Crystal & Symmetry & Theory & Result \\
\hline
Ti$_6$Ni$_5$PdNO$_2$ & R3c & ML-r²SCAN, from the Fermi surface & mean plasma frequency 1.81 eV \\
CeCo8P4 & I4/m & ML-r²SCAN & plasma frequency 1.87 eV \\
Ba$_2$Mg$_4$AuSr$_3$ & P-4m2 & ML-r²SCAN & plasma frequency 2.81 eV \\
Y$_2$NbCo$_4$Ge$_3$ & P-4m2 & ML-r²SCAN & plasma frequency 2.00 eV \\
PbSn$_2$As$_2$ & R-3m & ML-r²SCAN & plasma frequency 4.83 eV \\
ZnIn$_5$Ga & C2/c & ML-r²SCAN & plasma frequency 6.87 eV \\
Sr$_2$MgScIn$_6$Ga$_6$ & P-4m2 & ML-r²SCAN & plasma frequency 4.11 eV \\
Sc12Sb4AsP2 & Pnma & ML-r²SCAN & plasma frequency 1.57 eV \\
Ta$_3$Zn$_4$Ga$_6$Ag$_2$Pd$_4$Au$_2$ & I4/mmm & ML-r²SCAN & plasma frequency 4.31 eV \\
Sc$_5$NiCu$_4$ & P4/mmm & ML-r²SCAN & plasma frequency 5.18 eV \\
Hf6AuNi2 & P-62m & ML-r²SCAN & plasma frequency 3.15 eV \\
Ni$_3$ZnSi$_2$ & Pnma & ML-r²SCAN & plasma frequency 4.16 eV \\
Mn$_2$Fe$_3$NiGe$_2$ & R3m & ML-r²SCAN & plasma frequency 3.31 eV \\
Sc$_6$AgZn$_5$ & Immm & ML-r²SCAN & plasma frequency 3.78 eV \\
La5Ho4Ge4 & I4/m & ML-r²SCAN & plasma frequency 1.58 eV \\
VSn$_4$Ga$_5$ & P4/mmm & ML-r²SCAN & plasma frequency 6.28 eV \\
La$_2$TaZn$_5$In$_8$Au$_5$ & P4/mmm & ML-r²SCAN & plasma frequency 3.99 eV \\
MgCoIrAl & F-43m & ML-r²SCAN & plasma frequency 4.98 eV \\
Ti$_3$Se & P4/nmm & ML-r²SCAN & plasma energy in r2SCAN 2.99 eV \\
V$_2$MoCo & P4/mmm & ML-r²SCAN & plasma frequency 4.52 eV \\
Ti$_3$Ru$_5$Ga$_4$ & Pm & ML-r²SCAN & plasma frequency 2.23 eV \\
KNi$_3$In$_4$ & Cmmm & ML-r²SCAN+rVV10 & plasma frequency 4.11 eV \\
MnCu$_3$Ge & P-1 & ML-r²SCAN & plasma frequency 3.95 eV \\
La$_2$BrCuGe$_4$ & Amm2 & ML-r²SCAN & plasma frequency 2.97 eV \\